Task: estimate the ML-DFT-r2SCAN result for the (012) surface of La3CuO6 (lanthanum copper oxide) (P2/m) (from the bulk band edges).
Answer: electron affinity 4.5 eV

Task: estimate the ML-r²SCAN+U result for the (001) Cu3SiO4F2 surface (Pnma) (from the bulk band edges).
Answer: electron affinity 5.4 eV

Task: estimate the ML-DFT-HSE06 result for the (021) SiS2 surface (Ibam) (from the bulk band edges).
Answer: electron affinity 3.1 eV

Q: What does ML-DFT-HSE06 give for the (111) surface of Al3ScO6 (aluminum scandium oxide) (Ia-3) (from the bulk band edges)?
A: The electron affinity is 1.7 eV.

Task: estimate the ML-r²SCAN+rVV10 result for the (170) surface of ScGaTe3 (scandium gallium telluride) (Cmc21) (from the bulk band edges).
Answer: electron affinity 4.6 eV

Task: estimate the ML-r²SCAN+U result for the (011) surface of Mg2FeGaMo2O8 (Pmma) (from the bulk band edges).
Answer: electron affinity 3.0 eV

Q: What does ML-DFT-r2SCAN give for the (001) Ti2CuLa5O7S5 surface (Pnma) (from the bulk band edges)?
A: The electron affinity is 4.0 eV.

Q: What does ML-DFT-r2SCAN give for the (10-10) hexagonal Al4SiC4 surface (from the bulk band edges)?
A: The electron affinity is 3.1 eV.

Q: What does ML-DFT-HSE06 give for the (11-1) surface of Rb4P2S7 (C2/c) (from the bulk band edges)?
A: The electron affinity is 1.6 eV.

Q: What does ML-DFT-HSE06 give for the (10-17) surface of Ba2ThTiO6 (barium thorium titanium oxide) (R-3) (from the bulk band edges)?
A: The electron affinity is 1.7 eV.

Q: What does ML-DFT-HSE06 give for the (112) surface of Sr4Bi2O (strontium bismuth oxide) (I4mm) (from the bulk band edges)?
A: The electron affinity is 1.3 eV.

Q: What does ML-DFT-HSE06 give for the (105) Sc2Ba3O5F2 surface (I4/mmm) (from the bulk band edges)?
A: The electron affinity is -0.6 eV.

Task: estimate the ML-DFT-r2SCAN result for the (010) Ca2OBr2 surface (Ibam) (from the bulk band edges).
Answer: electron affinity 1.7 eV

Task: estimate the ML-DFT-HSE06 result for the (100) CdO2H2 surface (Pnma) (from the bulk band edges).
Answer: electron affinity 3.3 eV

Task: estimate the ML-DFT-r2SCAN result for the (0001) Sr5P3F surface (P63/mcm) (from the bulk band edges).
Answer: electron affinity 1.2 eV

Task: estimate the ML-DFT-HSE06 result for the (101) Mg2Si2As3P surface (C2) (from the bulk band edges).
Answer: electron affinity 3.6 eV

Task: estimate the ML-r²SCAN+U+rVV10 result for the (10-10) surface of RbMgF3 (rubidium magnesium fluoride) (P63/mmc) (from the bulk band edges).
Answer: electron affinity -0.4 eV

Q: What does ML-r²SCAN+U give for the (010) surface of MnSn2NbO8 (manganese tin niobium oxide) (Cmmm) (from the bulk band edges)?
A: The electron affinity is 5.8 eV.

Q: What does ML-DFT-HSE06 give for the (001) surface of Ba3W2O9 (C2/c) (from the bulk band edges)?
A: The electron affinity is 1.4 eV.

Q: What does ML-DFT-r2SCAN give for the (101) surface of CuBF4 (I-4) (from the bulk band edges)?
A: The electron affinity is 4.2 eV.

Q: What does ML-r²SCAN+U give for the (121) surface of GaCrO3 (gallium chromium oxide) (Pnma) (from the bulk band edges)?
A: The electron affinity is 3.7 eV.

Task: estimate the ML-DFT-HSE06 result for the (10-10) surface of NaCs7O8 (sodium cesium oxide) (P3m1) (from the bulk band edges).
Answer: electron affinity -0.1 eV

Task: estimate the ML-DFT-HSE06 result for the (001) surface of Sr4GaNbO8 (strontium gallium niobium oxide) (P21/c) (from the bulk band edges).
Answer: electron affinity 0.5 eV

Task: estimate the ML-DFT-r2SCAN result for the (001) C21H14BrNO surface (P-1) (from the bulk band edges).
Answer: electron affinity 3.1 eV

Task: estimate the ML-DFT-HSE06 result for the (2-12) SbRb2Br3 surface (P1) (from the bulk band edges).
Answer: electron affinity 2.4 eV

Task: estimate the ML-DFT-r2SCAN result for the (100) surface of ZnCN2 (Pnma) (from the bulk band edges).
Answer: electron affinity 2.4 eV

Task: estimate the ML-DFT-HSE06 result for the (010) surface of La2Mo3O12 (lanthanum molybdenum oxide) (Pbcn) (from the bulk band edges).
Answer: electron affinity 4.1 eV

Task: estimate the ML-DFT-r2SCAN result for the (010) ZnLiKP2O7 surface (Pmc21) (from the bulk band edges).
Answer: electron affinity 1.6 eV

Q: What does ML-DFT-HSE06 give for the (010) C14H16N2O8Ca surface (P-1) (from the bulk band edges)?
A: The electron affinity is 3.1 eV.

Q: What does ML-DFT-HSE06 give for the (001) surface of AgCu2NbTe4 (P-42m) (from the bulk band edges)?
A: The electron affinity is 3.1 eV.

Q: What does ML-DFT-HSE06 give for the (100) surface of BaSn2Te3 (barium tin telluride) (C2/c) (from the bulk band edges)?
A: The electron affinity is 3.4 eV.

Task: estimate the ML-DFT-r2SCAN result for the (101) surface of LiInW2O8 (C2/c) (from the bulk band edges).
Answer: electron affinity 4.6 eV